Surrogate-model predictions

Sn(100) deposited on TiAl-terminated Ti₃AlN(111) by surrogate r²SCAN+rVV10 (remark: this method has passed no lab check, and failed one on pairs that react) -> interface separation energy 2.65 J/m2